Calculated results with some random noise added

We ran approximate HSE06 on Cl on O's site next to a vacancy of O in monoclinic ZrO2 [P21/c] and found that its binding energy (Cl_O^1+ + Vac_O^2+ ⇌ (Cl_O-Vac_O)^3+, > 0 is attractive) is 0.27 eV.
When the Ga–H complex (Ga_Hf–H_i) in monoclinic ordered Hf0.5Zr0.5O2 [Pc] (chemically ordered alloy) is calculated with approximate HSE06, the binding energy (Ga_Hf^0 + H_i^1+ ⇌ (Ga_Hf-H_i)^1+, > 0 is attractive) is 0.68 eV.
We ran approximate HSE06 on the As–As complex (As_Ge–As_Ge) in germanium (Ge) and found that its binding energy (As_Ge^1+ + As_Ge^1+ + e⁻ ⇌ (As_Ge-As_Ge)^1+, > 0 is attractive) is -0.08 eV.
When the N–Zn complex (N_O–Zn_Ga) in β-gallium oxide is calculated with approximate HSE06, the binding energy (N_O^0 + Zn_Ga^1- ⇌ (N_O-Zn_Ga)^1-, > 0 is attractive) is -0.36 eV.
When the vacancy–H complex (Vac_N–H_i) in sinoite (disilicon dinitride oxide) is calculated with approximate HSE06 (remark: v_N–H_i can rearrange into a lower defect; v_N can rearrange into a lower defect), the binding energy (E_F at the CBM, > 0 is attractive) is -0.14 eV.
When the N–N complex (N_O–N_O) in orthorhombic hafnium oxide (HfO2) [Pca2_1] is calculated with approximate HSE06, the binding energy (neutral defects, > 0 is attractive) is 1.28 eV.
We ran approximate HSE06 on B on Al's site next to Si on Al's site in wurtzite AlN [P63mc] and found that its binding energy (E_F at the VBM, > 0 is attractive) is -0.48 eV.
We ran approximate HSE06 on the Ga–Mg complex (Ga_Ti–Mg_Ti) in rutile titanium dioxide [P4_2/mnm] (remark: sensitive to the host's soft mode; Ga_Ti–Mg_Ti(0) may not be converged) and found that its binding energy (neutral defects, > 0 is attractive) is -0.47 eV.
We ran approximate HSE06 on the C–vacancy complex (C_As–Vac_As) in aluminum arsenide (AlAs) and found that its binding energy (C_As^1- + Vac_As^1- ⇌ (C_As-Vac_As)^2-, > 0 is attractive) is -0.05 eV.
When the O–vacancy complex (O_F–Vac_F) in α-calcium fluoride is calculated with approximate HSE06 (remark: the host may rearrange around O_F–v_F(+2); the host may rearrange around O_F(+1)), the binding energy (O_F^1+ + Vac_F^1+ ⇌ (O_F-Vac_F)^2+, > 0 is attractive) is 0.27 eV.
When the C–Sb complex (C_Si–Sb_Si) in silicon (Si) is calculated with approximate HSE06, the binding energy (neutral defects, > 0 is attractive) is 0 eV.
When the In–F complex (In_Ga–F_i) in gallium nitride (GaN) is calculated with approximate HSE06 (remark: In_Ga–F_i can rearrange into a lower defect; F_i can rearrange into a lower defect), the binding energy (In_Ga^0 + F_i^1- ⇌ (In_Ga-F_i)^1-, > 0 is attractive) is 0.21 eV.
We ran approximate HSE06 on the Li–vacancy complex (Li_Zn–Vac_In) in monoclinic IGZO (InGaZnO4) [P2/m] (chemically ordered alloy) (remark: Li_Zn–v_In(-4) may not be converged; Li_Zn–v_In can rearrange into a lower defect) and found that its binding energy (Li_Zn^1- + Vac_In^3- ⇌ (Li_Zn-Vac_In)^4-, > 0 is attractive) is -1.16 eV.
We ran approximate HSE06 on Mg on Sc's site next to Si on Sc's site in cubic Sc2O3 [Ia-3] and found that its binding energy (E_F at midgap, > 0 is attractive) is 0.21 eV.
We ran approximate HSE06 on the Mg–Mg complex (Mg_Si–Mg_Si) in low quartz (silica) (remark: Mg_Si–Mg_Si can rearrange into a lower defect) and found that its binding energy (E_F at midgap, > 0 is attractive) is -0.16 eV.
When the C–Zn complex (C_O–Zn_Al) in α-alumina [R-3c] is calculated with approximate HSE06, the binding energy (C_O^2+ + Zn_Al^1- ⇌ (C_O-Zn_Al)^1+, > 0 is attractive) is 1.27 eV.
We ran approximate HSE06 on the Zr–vacancy complex (Zr_Y–Vac_O) in bixbyite yttrium oxide and found that its binding energy (E_F at midgap, > 0 is attractive) is -0.5 eV.
We ran approximate HSE06 on the Al–Al complex (Al_La–Al_La) in hexagonal lanthanum oxide [P-3m1] and found that its binding energy (Al_La^0 + Al_La^1+ ⇌ (Al_La-Al_La)^1+, > 0 is attractive) is -0.07 eV.
We ran approximate HSE06 on N on C's site next to S on C's site in 4H-SiC [P63mc] and found that its binding energy (N_C^1+ + S_C^0 + e⁻ ⇌ (N_C-S_C)^0, > 0 is attractive) is 0.22 eV.
When the P–vacancy complex (P_Si–Vac_Si) in zinc-blende Si0.5Ge0.5 [F-43m] (chemically ordered alloy) is calculated with approximate HSE06 (remark: P_Si–v_Si can rearrange into a lower defect; P_Si(+1) can rearrange into a lower defect), the binding energy (P_Si^1+ + Vac_Si^1- ⇌ (P_Si-Vac_Si)^0, > 0 is attractive) is 0.18 eV.
We ran approximate HSE06 on the B–Be complex (B_Ga–Be_Ga) in gallium arsenide (GaAs) and found that its binding energy (neutral defects, > 0 is attractive) is 0.02 eV.
When the O–Si complex (O_N–Si_N) in beta-silicon nitride [P6_3/m] is calculated with approximate HSE06, the binding energy (O_N^1+ + Si_N^1- ⇌ (O_N-Si_N)^0, > 0 is attractive) is 0.89 eV.
We ran approximate HSE06 on the P–Si complex (P_C–Si_C) in diamond (carbon) and found that its binding energy (E_F at the VBM, > 0 is attractive) is -1.86 eV.
When the Zn–H complex (Zn_In–H_i) in bixbyite indium oxide is calculated with approximate HSE06, the binding energy (neutral defects, > 0 is attractive) is 2.5 eV.